Estimates for ideal, clean interfaces

According to estimated r2SCAN+rVV10, Pnma TiSi(210) on C2/m CoGe(100) has an interfacial work of separation of 2.9 J/m2.
At the estimated r2SCAN+rVV10 level, Ag2O3(110) [Fdd2] on a V2MoO8(010) [Cmm2] substrate shows an interfacial work of separation of 1.5 J/m2.
According to estimated r2SCAN+rVV10, TiAl(001) [P4/mmm] on a PtTe2(0001) [P-3m1] substrate has an interfacial work of separation of 2.4 J/m2.
At the estimated r2SCAN+rVV10 level, NbRu(101) [P4/mmm] on a Ti3Al(0001) [P63/mmc] substrate shows an interfacial work of separation of 4.6 J/m2.